{"formula": "Al12Fe7Y2", "sg": "#147", "xc": "ML-DFT-r2SCAN", "R(650 nm) [%]": 54.3}
{"formula": "AlAu9Zn2", "sg": "#100", "xc": "ML-DFT-r2SCAN", "R(650 nm) [%]": 80.5}
{"formula": "Co5Cu5Hf6In4", "sg": "#225", "xc": "ML-DFT-r2SCAN", "R(650 nm) [%]": 50.9}
{"formula": "As2CaGa2", "sg": "#129", "xc": "ML-DFT-r2SCAN", "R(650 nm) [%]": 38.6}
{"formula": "Ga4RhSc3", "sg": "#123", "xc": "ML-DFT-r2SCAN", "R(650 nm) [%]": 54.5}
{"formula": "AuRh5Sc6", "sg": "#65", "xc": "ML-DFT-r2SCAN", "R(650 nm) [%]": 58.6}
{"formula": "Y4Al2Fe14Cu3Ni", "sg": "C2", "xc": "ML-DFT-r2SCAN", "R(650 nm) [%]": 58.0}
{"formula": "Ag7B16PdZr16", "sg": "#216", "xc": "ML-DFT-r2SCAN", "R(650 nm) [%]": 51.0}
{"formula": "InNiSi", "sg": "#100", "xc": "ML-DFT-r2SCAN", "R(650 nm) [%]": 44.2}
{"formula": "Mg5Pd10Si16", "sg": "#216", "xc": "ML-DFT-r2SCAN", "R(650 nm) [%]": 50.8}
{"formula": "GeSbSi", "sg": "#129", "xc": "ML-DFT-r2SCAN", "R(650 nm) [%]": 46.9}
{"formula": "IrAlSi", "sg": "F-43m", "xc": "ML-DFT-r2SCAN", "R(650 nm) [%]": 71.6}